Machine-learning estimates, not calculations

Formula; Theory; Remark; Work of separation [J/m²]
Cmcm ZrSi(010) on P4/nmm Ba2OTe(001); ML-predicted r2SCAN+rVV10; this method failed a lab check: work of separation; 0.47
Pm-3n Nb3Te (110)/P-62m Pt2Ge (10-10) stack; ML-predicted r2SCAN+rVV10; -; 5.26
CuAu (101) coating on TaN-terminated Ta2N (11−21); ML-predicted r2SCAN+rVV10; this method has passed no lab check, and failed one on pairs that react; 3.14
Immm Na2PtO2 (011)/Fm-3m SnF3 (111) stack; ML-predicted r2SCAN+rVV10; -; 1.2
Immm LiC (011)/I4/mmm SrO2 (001) stack; ML-predicted r2SCAN+rVV10; -; 0.84
I4/mmm NbGa3(001) on P63mc InN(11-20); ML-predicted r2SCAN+rVV10; this method failed a lab check: work of separation; 2.02
F-43m ZnSe(100) on Pnma LaYO3(100); ML-predicted r2SCAN+rVV10; -; 0.86
P-3m1 Ti2O (01-11)/P-6m2 ZrTe (10-11) stack; ML-predicted r2SCAN+rVV10; -; 2.29
R-3m CuRhO2(01-12) on P-3m1 CaMg2As2(0001); ML-predicted r2SCAN+rVV10; -; 1.46
Fd-3m SrPd2 (100)/Pm-3m SrTiO3 (100) stack; ML-predicted r2SCAN+rVV10; this method failed a lab check: work of separation; 1.77
Pnma BeAl2O4(100) on Pmc21 AlInN2(010) [wurtzite (10-10)]; ML-predicted r2SCAN+rVV10; -; 2.84
Fm-3m Rh (110)/Cmce KO (111) stack; ML-predicted r2SCAN+rVV10; this method failed a lab check: work of separation; 0.63
Pd (111) coating on Al2SiO5 (001); ML-predicted r2SCAN+rVV10; this method failed a lab check: a work of adhesion's change between two substrates; 1.02
P-6m2 WN(10-12) on P4/mmm TiAlN2(001) [rock salt (100)]; ML-predicted r2SCAN+rVV10; -; 4.35
Pm-3m SrMg(100) on Pca21 PtGeSe(010); ML-predicted r2SCAN+rVV10; this method failed a lab check: work of separation; 2.04
Ia-3 Sc2O3(100) on I222 Ag2BaSnS4(001); ML-predicted r2SCAN+rVV10; -; 1.13
P6/mmm TaB2 (10-12)/Pa-3 RuTe2 (110) stack; ML-predicted r2SCAN+rVV10; this method failed a lab check: work of separation; 2.73
Cmcm Nb2B3 (010)/Cmcm YGe (010) stack; ML-predicted r2SCAN+rVV10; -; 3.03
R-3m KSmS2(10-14) on Fm-3m Ar(110); ML-predicted r2SCAN+rVV10; -; 0.13
P42/mnm FeF2(101) on I41/amd HfSiO4(110); ML-predicted r2SCAN+rVV10; -; 1.71
Pnma SrV2O6 (100)/P42/nmc ZrO2 (101) stack; ML-predicted r2SCAN+rVV10; -; 0.77
I4/mmm In (101)/R-3m Ba3V2O8 (01-15) stack; ML-predicted r2SCAN+rVV10; this method failed a lab check: work of separation; 0.61
I4/mcm AgAuF4 (110)/Pm-3m SrTiO3 (110) stack; ML-predicted r2SCAN+rVV10; -; 0.65
P42/mnm MnO2 (100)/Fm-3m CaF2 (111) stack; ML-predicted r2SCAN+rVV10; -; 0.63
I4/mcm Zr2Ni (101)/R-3m Y2C (0001) stack; ML-predicted r2SCAN+rVV10; -; 2.31
P213 CoSi (111)/P-31m SrSb2O6 (11-20) stack; ML-predicted r2SCAN+rVV10; this method failed a lab check: work of separation; 2.4
Ta (110) coating on ReB2 (11−20); ML-predicted r2SCAN+rVV10; this method has passed no lab check, and failed one on pairs that react; 5.77
Pnnm CuSe2 (001)/I4/mmm Pt2Si (101) stack; ML-predicted r2SCAN+rVV10; -; 1.39
P63/mmc Ta4AlC3 (0001)/Im-3m Li (111) stack; ML-predicted r2SCAN+rVV10; -; 2.14
I41md NbP (103)/P-3m1 MgBr2 (0001) stack; ML-predicted r2SCAN+rVV10; this method failed a lab check: work of separation; 0.22
Fm-3m HfB12 (100)/Fm-3m Co (100) stack; ML-predicted r2SCAN+rVV10; -; 4.73
Fm-3m Co2MnSi (111)/Cmcm La3TaO7 (110) stack; ML-predicted r2SCAN+rVV10; this method failed a lab check: work of separation; 1.89